- V3Ni2PdPt18 in C2/m, monoclinic: ML-r2SCAN imaginary part of the interband dielectric function at 0.75 eV 106
- ScZr3Ni12 in P4/mmm, tetragonal: ML-r2SCAN imaginary part of the interband dielectric function at 0.75 eV 6.1
- Ca2SiAsRh2 in C2/m, monoclinic: ML-r2SCAN imaginary part of the interband dielectric function at 0.75 eV 26.7
- Cu3GeSe6 in Cmmm, orthorhombic: ML-r2SCAN+U imaginary part of the interband dielectric function at 0.75 eV 19.5
- Ta3Ge4Te2O2 in P-3m1, trigonal: ML-r2SCAN imaginary part of the interband dielectric function at 0.75 eV 16.2
- FeTiMg2 in P4/mmm: ML-r2SCAN imaginary part of the interband dielectric function at 0.75 eV 37.0
- TiTaMn2 in P-4m2, tetragonal: ML-r2SCAN imaginary part of the interband dielectric function at 0.75 eV 23.3
- Mn2MgGe in P4/mmm: ML-r2SCAN imaginary part of the interband dielectric function at 0.75 eV 34.9
- HfRh5Ge in P4/mmm, tetragonal: ML-r2SCAN imaginary part of the interband dielectric function at 0.75 eV 57
- LaPt2GaAl in P4/nmm: ML-r2SCAN imaginary part of the interband dielectric function at 0.75 eV 54
- HoMn5FeAg2Ge in Pnma, orthorhombic: ML-r2SCAN imaginary part of the interband dielectric function at 0.75 eV 46.0
- La3Ca4O4 in Immm, orthorhombic: ML-r2SCAN imaginary part of the interband dielectric function at 0.75 eV 24.1